Values estimated by a neural network for known or invented materials

We ran ML-HSE06 on Sr3In2O7 (space group #139) and found that its estimated energy band gap is 0.00 eV.

We ran ML-HSE06 on CrRe2O2Se3 (space group I4/mmm) and found that its estimated energy band gap is 0.00 eV.

When Bi3GaS6 (space group #160) is calculated with ML-HSE06 with spin-orbit coupling, the estimated energy band gap is 0.93 eV.

When C10H8IN3NiO (space group #12) is calculated with ML-HSE06, the estimated energy band gap is 2.94 eV.

When YHoTeO2 (space group #139) is calculated with ML-HSE06 (remark: 4f levels left out), the estimated energy band gap is 1.80 eV.

We ran ML-HSE06 on LaZnGeBr (space group #166) and found that its estimated energy band gap is 0.43 eV.

When CdS2O6F2 (space group R-3) is calculated with ML-DD-r2SCANH with spin-orbit coupling, the estimated energy band gap is 9.72 eV.

When BaAgO2 (space group #123) is calculated with ML-HSE06, the estimated energy band gap is 0.00 eV.

When HfZnSiPb2O7 (space group P-1) is calculated with ML-HSE06, the estimated energy band gap is 4.04 eV.

When K3Zn2F9 (space group #164) is calculated with ML-HSE06, the estimated energy band gap is 0.00 eV.

We ran ML-HSE06 on Ba(BF4)F (space group #4) and found that its estimated energy band gap is 10.00 eV.

When Nb15Fe29Si7 (space group #216) is calculated with ML-HSE06, the estimated energy band gap is 0.00 eV.

When LaBiRuO5 (space group #12) is calculated with ML-HSE06, the estimated energy band gap is 1.73 eV.

We ran ML-HSE06 on KBr4 (space group #2) and found that its estimated energy band gap is 2.61 eV.

When SbSiSe (space group #12) is calculated with ML-HSE06, the estimated energy band gap is 0.90 eV.

When Fr2RbYbCl6 (space group #225) is calculated with ML-HSE06, the estimated energy band gap is 3.96 eV.